Machine-learning estimates, not calculations

FeRh (110) [Pm-3m] on Au (111) [Fm-3m] was studied in ML-predicted r2SCAN+rVV10, where its W_sep equals 3 J/m^2.
Within ML-predicted r2SCAN+rVV10, Fm-3m KBr(110) on F-43m ScPdSb(110) is found to have a W_sep of 0.9 J/m^2.
Within ML-predicted r2SCAN+rVV10, NbP (101) [I4₁md] on Ba₂TiSi₂O₈ (110) [P4bm] (remark: this method failed a lab check: work of separation) is found to have a W_sep of 1.6 J/m^2.
Within ML-predicted r2SCAN+rVV10, Sr₂Nb₅O₉ (001) [P4/mmm] on YSi (001) [Cmcm] is found to have a W_sep of 1.5 J/m^2.
Within ML-predicted r2SCAN+rVV10, Fm-3m PtIn2(110) on Fd-3m La2Zr2O7(110) (remark: this method failed a lab check: work of separation) is found to have a W_sep of 0.6 J/m^2.
Within ML-predicted r2SCAN+rVV10, Mo₂C (010) [Pbcn] on Nb₂Se (001) [C2/m] is found to have a W_sep of 2.8 J/m^2.
LaZn (100) [Pm-3m] on YPt₂ (100) [Fd-3m] was studied in ML-predicted r2SCAN+rVV10, where its W_sep equals 3.1 J/m^2.
MgCl₂ (0001) [P-3m1] on CrBr₃ (0001) [R-3] was studied in ML-predicted r2SCAN+rVV10, where its W_sep equals 0.2 J/m^2.